{"formula": "a-Ni0.38B0.38Au0.15Pt0.09", "xc": "ML-DFT-r2SCAN", "remark": "a learned potential made the glass", "mass density (ρ) [g/cc]": 11.35}
{"formula": "rhombohedral ScZr2N2", "sg": "R-3m, No. 166", "xc": "ML-DFT-r2SCAN", "ΔEf [eV atom⁻¹]": -1.65}